{"compound": "Ag3Al4Be2NdTe11", "space_group": "I-4, tetragonal", "method": "ML-r2SCAN meta-GGA", "ion-clamped dielectric constant (r²SCAN)": 7.85}
{"compound": "Mo2Bi6TeO18", "space_group": "P1, triclinic", "method": "ML-HSE06 hybrid DFT", "electronic dielectric constant": 5.44}
{"compound": "KNa2NiFeTi3Si4O18", "space_group": "P1", "method": "ML-HSE06, on the structure from r2SCAN+U", "electronic dielectric constant": 3.28}
{"compound": "CdSi6H12O2S4Se2", "space_group": "C2/m, monoclinic", "method": "ML-r2SCAN and r2SCAN+rVV10", "electronic dielectric constant": 3.47}
{"compound": "BaBr2", "space_group": "P-62m, hexagonal", "method": "ML-HSE06 hybrid DFT", "electronic dielectric constant": 3.51}
{"compound": "GaScSrBaO5", "space_group": "Ima2, orthorhombic", "method": "ML-r2SCAN meta-GGA", "ion-clamped dielectric constant (r²SCAN)": 3.84}
{"compound": "Al6O11", "space_group": "P1, triclinic", "method": "ML-HSE06, on the structure from r2SCAN+U", "electronic dielectric constant": 2.95}
{"compound": "Mo3GdBaKO12", "space_group": "C2, monoclinic", "method": "ML-r2SCAN+U and HSE06", "electronic dielectric constant": 3.40}